Surrogate-model predictions for known or invented materials (not calculations)

ML-r2SCAN meta-GGA run on YPtCd in P-1 finished: reflectivity at 650 nm = 54.5 %
ML-r2SCAN meta-GGA run on Y3Pd4Al4 in I-43m finished: imaginary part of the dielectric constant due to interband transitions at 0.75 eV = 46.1
ML-r2SCAN meta-GGA run on Sr2Y2InSi2Ir4 in P2 finished: bandwidth of hyperbolic dispersion = 0.000 eV
ML-r2SCAN meta-GGA run on AgSi4Sr2Zn3 in P-4m2, No. 115 finished: reflectivity at 550 nm = 45.9 %
ML-r2SCAN meta-GGA run on Li4MgN20Zr15 in P4/m, No. 83 finished: elastic modulus = 399 GPa
ML-r²SCAN+rVV10 run on Ag2Al2O3S in C2, No. 5, at 300 kelvin finished: lattice thermal diffusivity = 0.73 mm²/s
ML-r2SCAN meta-GGA run on AgGa2MgZn in Cmcm, No. 63 finished: imaginary part of the dielectric function at 633 nm = 27.3
ML-r2SCAN meta-GGA run on Ir8Mg14Ni21Si29 in P-4m2, No. 115 finished: imaginary part of the dielectric constant due to interband transitions at 1.5 eV = 21.6
ML-r2SCAN meta-GGA run on MgAlZn7Ga5Pd in Pm finished: bandwidth of hyperbolic dispersion = 0.000 eV
ML-r2SCAN meta-GGA run on Ca2Ga3Pt4 in Cmce, No. 64 finished: lowest of the three principal unscreened plasma energies = 3.33 eV
ML-r²SCAN+rVV10 run on AlGeP in Imm2 finished: Poisson's ratio = 0.237
ML-r²SCAN+rVV10 shifted to the HSE06 gap run on C10H28BrN5O11S in C2, No. 5 finished: predicted onset–gap separation (E_onset − E_gap) = 0.037 eV